# A fitted model's guesses for real and hypothetical materials

With ML-r2SCAN+rVV10, we obtain for TlCs₄I₅ [I4] a predicted band gap of 3.88 eV. With ML-r2SCAN+D3, we obtain for amorphous Ge₁₄Si₁₅As₄Se₅S₆₂ (at.%) (remark: a learned potential made the glass) a formation energy of -0.39 eV/atom. Calculations on a neutral Nb vacancy in Mn3Nb6V10P10 [C2/m] (Nb-rich) with ML-DFT (r2SCAN) yield a defect formation energy of 2.20 eV. Calculations on PdS₂ [C2/c] with ML-DFT (r2SCAN) yield a bulk modulus of 72 GPa.